{"formula": "K1 Sb1 Te2", "sg": "#166", "xc": "ML-r2SCAN and PBEsol+U", "static dielectric constant ε_0": 58.6}
{"formula": "C2H4N8O2Zn", "sg": "C2/c", "xc": "ML-r2SCAN+rVV10", "bulk modulus K [GPa]": 30.2}
{"formula": "Br1 Cl2 O2 Rb7", "sg": "#139", "xc": "ML-HSE06", "estimated energy band gap [eV]": 1.85}
{"formula": "amorphous SiAlGeOx (Si:Al:Ge = 57:29:14)", "xc": "ML-r2SCAN with HSE06's shift", "remark": "a learned potential made the glass; this method failed a lab check", "estimated Tauc optical gap [eV]": 5.61}